Q: What does ML-r2SCAN give for Sn4BaPd2 in R-3m?
A: The mean acoustic wave velocity is 1.93 km s⁻¹.

Task: estimate the ML-r2SCAN result for Y2O2Se in I4/mmm.
Answer: vl 5.29 km s⁻¹